Estimates, from a fitted model

Mg0.035Zr0.035In0.744Al0.186N (space group P63mc, No. 186) -> ML-estimated elastic constant C33: 248 GPa
For CoRuO3: ML-estimated stiffness coefficient C33 ≈ 407 GPa